Crystal; Method; Interface energy [J/m²]
NbRh on CdTe(001); ML-DFT-r2SCAN; 0.79